| formula | symmetry | system | method | remark | result |
|---|---|---|---|---|---|
| P6/mmm NbAu2(11-20) on I4/mmm Ba4As2O(001) | - | - | ML-r2SCAN+rVV10 with HSE06 band edges | this method failed a lab check | n-type Schottky barrier height 0.22 eV |
| V3O6(SbO4) | P-4 | - | ML-r2SCAN+U | - | shear modulus μ 37.6 GPa |
| InSbS | P21/c | S vacancy | ML-r2SCAN with HSE06 band edges | further charges may be stable | (+1/0) level relative to the valence band maximum 0.34 eV |
| lithium uranium ruthenium oxide (LiURuO6) | P-31c | oxygen self-interstitial | ML-r2SCAN with HSE06 band edges | further charges may be stable | (0/-1) level relative to the valence band maximum 1.82 eV |
| Ge0.59375Si0.40625–Si heterointerface on GaAs(110) | - | - | ML-HSE06 + SOC | this method failed a lab check | conduction band offset of Si with respect to Si0.40625Ge0.59375 -0.36 eV |
| cesium mercury chloride (Cs3HgCl5) | I4/mcm | - | ML-r2SCAN+rVV10 | - | conduction-band effective mass 0.81 m_0 |
| rhenium iodide (ReI3) | P21/m | carbon-for-iodine substitution | ML-HSE06 hybrid DFT | further charges may be stable | (0/-1) level relative to the valence band maximum 1.01 eV |
| mercury beryllium telluride (HgBe7Te8) | P1 | - | ML-r2SCAN+rVV10 | without LO-TO splitting | highest phonon wavenumber at q = 0 (without LO–TO splitting) 531 cm-1 |
| GaSb0.875As0.125–In0.6875Al0.125Ga0.1875As0.6875Sb0.3125 heterointerface on GaAs(110) | - | - | ML-HSE06 + SOC | this method failed a lab check | conduction band offset of In0.6875Al0.125Ga0.1875As0.6875Sb0.3125 with respect to GaAs0.125Sb0.875 -0.32 eV |
| Hf2WB6 | Cm | (001) surface | ML-r2SCAN meta-GGA | - | E_surf 2.48 J/m2 |
| Ga0.3125In0.6875As–In0.125Al0.5625Ga0.3125As0.375Sb0.625 heterointerface on Ge(110) | - | - | ML-HSE06 + SOC | this method failed a lab check | valence band offset of In0.6875Ga0.3125As with respect to In0.125Al0.5625Ga0.3125As0.375Sb0.625 -0.34 eV |
| Ca8TiZn3Os3O22 | P21 | - | ML-r2SCAN meta-GGA | without LO-TO splitting | highest phonon wavenumber at q = 0 (without LO–TO splitting) 794 cm-1 |
| LiH2PO4 | Pna21 | - | ML-r2SCAN meta-GGA | - | ΔH_f -1.96 eV/atom |
| InRu4Al3 | P4/mmm | - | ML-r2SCAN meta-GGA | - | shear modulus μ 107 GPa |
| zinc nickel hafnium oxide (ZnNiHf2O6) | Cmmm | (021) surface, from the bulk band edges | ML-HSE06 hybrid DFT | - | IP 7.16 eV |
| Ag2CuAsS4 | Pc | - | ML-r2SCAN+rVV10 | without LO-TO splitting | highest phonon wavenumber at q = 0 (without LO–TO splitting) 377 cm-1 |
| platinum silicide (Pt2Si) | Pnnm | platinum hopping between interstitial positions, path: the easiest | ML-r2SCAN on a learned potential's paths | - | diffusion energy barrier 0.88 eV |
| film of crystalline HfRu on a-HfSiO4, interfacial oxygen 4.5 nm⁻² | - | - | ML-r2SCAN meta-GGA | a learned potential made the glass | unrelaxed work of separation 2.63 J/m2 |
| ScSr3 | P63/mmc | (10-10) surface | ML-r2SCAN meta-GGA | - | work function 2.68 eV |
| amorphous La70Al17Sb13 oxide | - | - | ML-HSE06 hybrid DFT | a learned potential made the glass | estimated E_gap (incl. tail states) 4.71 eV |
| strontium manganese neptunium oxide (SrMnNpO5) | P-1 | - | ML-r2SCAN+U and HSE06 | - | static k value 14.6 |
| β-AlGaO3–β-Al0.5In0.25Ga1.25O3 heterointerface on β-In0.25Ga1.75O3(001) | - | - | an ML model of a dielectric-dependent hybrid + SOC | this method failed a lab check | valence band offset of β-AlGaO3 with respect to β-Al0.5In0.25Ga1.25O3 -0.14 eV |
| amorphous Sm0.9Zr0.1O1.55 on SiGe | - | - | ML-r2SCAN with hybrid band edges | a learned potential made the glass; this method failed a lab check; 4f levels left out | conduction band offset of Sm0.9Zr0.1O1.55 with respect to SiGe 1.88 eV |
| calcium nickel mercury oxide (CaNi2HgO4) | C2/m | - | ML-r2SCANh | without LO-TO splitting | highest phonon wavenumber at q = 0 (without LO–TO splitting) 576 cm-1 |